{"compound": "MnIn30GeO48", "space_group": "R-3", "method": "ML-r2SCAN", "lead of parallel spins over the best other order [meV per magnetic atom]": 1}
{"compound": "Al1 Bi1 Cr2 O6", "space_group": "#146", "system": "at 300 K", "method": "ML-r2SCAN+U", "lattice thermal conductivity in 100 nm grains [W/(m K)]": 5}
{"compound": "Fe2 O8 Tc3", "space_group": "#12", "method": "ML-r2SCAN", "hole density of states mass [m_e]": 8}
{"compound": "Ag1 Br4 Li1 Mn1", "space_group": "#82", "method": "ML-r2SCAN+U+rVV10", "formation energy with spin-orbit coupling [eV/atom]": -1.1}
{"compound": "Ba8 Bi4 Se13 Te5", "space_group": "#10", "method": "ML-r2SCAN+rVV10", "distance to the next valence band [eV]": 0.04}
{"compound": "As1 Ba2 In1 Ta4", "space_group": "#187", "method": "ML-r2SCAN", "hydrostatic bulk modulus [GPa]": 61}
{"compound": "SrMnNi3", "space_group": "P63/mmc", "method": "ML-r2SCAN", "highest plasma frequency [eV]": 3.2}
{"compound": "As1 Ga3 Se3", "space_group": "#8", "method": "ML-r2SCAN+rVV10 and r2SCAN", "strongest infrared line [cm-1]": 237}
{"compound": "KPbBiCl6", "space_group": "P-31c", "method": "ML-r2SCAN shifted to the HSE06 gap + spin-orbit coupling", "birefringence at 589 nm": 0.06}
{"compound": "Bi1 Cr4 La3 N2 O4", "space_group": "#12", "method": "ML-r2SCAN", "rms Fermi velocity [×10⁵ m/s]": 3.3}
{"compound": "NbMoB metallic glass (atomic ratio Nb:Mo:B = 52:33:15)", "method": "ML-r2SCAN", "remark": "a learned potential made the glass", "mean bond length [Å]": 2.86}
{"compound": "AsCuPdSe3", "space_group": "P212121", "system": "As on Pd's site", "method": "ML-HSE06", "remark": "further charges may be stable", "transition level below conduction band (0/-1) [eV]": 0.3}